Machine-learning estimates, not calculations

{"compound": "monoclinic HfO2", "space_group": "P21/c", "system": "Al on Hf's site next to Cu on Hf's site", "method": "surrogate HSE06", "remark": "shallow levels aren't counted", "(-2/-3) CTL above the VBM [eV]": 2.38}